Predictions of a model fitted to DFT for real and hypothetical materials:

Crystal & Functional & Remark & ΔV$_{th}$ [V] \\
\hline
amorphous SiO$_{2}$/HfO$_{2}$ gate stack with 75% Ra–25% Tb oxide dipole layer & ML-r2SCAN & a learned potential made the glass; this method failed a lab check; the HfO2 is largely crystalline & -0.946 \\